non-crystalline titanium-germanium-antimony-selenium (19 at.% Ti, 51 at.% Ge, 5 at.% Sb and 25 at.% Se)
functional: ML-r2SCAN+rVV10
remark: a learned potential made the glass
average distance between bonded atoms: 2.50 angstrom

non-crystalline K-doped SiO2 (7 cation % K)
functional: ML-r2SCAN+rVV10
remark: a learned potential made the glass
average distance between bonded atoms: 1.77 angstrom

non-crystalline Ti12.2Nb11.8La8.9O67.2
functional: ML-r2SCAN+rVV10
remark: a learned potential made the glass
average distance between bonded atoms: 2.15 angstrom

non-crystalline gallium-arsenic-selenium (3 at.% Ga, 12 at.% As and 85 at.% Se)
functional: ML-r2SCAN+rVV10
remark: a learned potential made the glass
average distance between bonded atoms: 2.39 angstrom

non-crystalline tin-antimony-tellurium (44 at.% Sn, 15 at.% Sb and 41 at.% Te)
functional: ML-r2SCAN+rVV10
remark: a learned potential made the glass
average distance between bonded atoms: 2.90 angstrom

non-crystalline Ti34.9Sr1.5O48.4N15.3
functional: ML-r2SCAN+rVV10
remark: a learned potential made the glass
average distance between bonded atoms: 2.02 angstrom

amorphous In56Ga31W13 oxide
functional: ML-r2SCAN+rVV10
remark: a learned potential made the glass
average distance between bonded atoms: 2.04 angstrom

non-crystalline Zn28.4Al9In4.5Si3.2O55
functional: ML-r2SCAN+rVV10
remark: a learned potential made the glass
average distance between bonded atoms: 1.94 angstrom